Calculated results with some random noise added

hexagonal boron nitride, nearest-neighbor B_N–V_N pair
functional: approximate HSE06
E_b for (B_N-V_N)^0 formed from B_N^0 + V_N^0 (positive if bound): 1.89 eV

monoclinic HfO2 (space group P21/c), Sn on Hf's site next to interstitial F
functional: approximate HSE06
remark: Sn_Hf–F_i can rearrange into a lower defect; the host may rearrange around F_i(0); F_i can rearrange into a lower defect
E_b for (Sn_Hf-F_i)^0 formed from Sn_Hf^0 + F_i^0 (positive if bound): -0.17 eV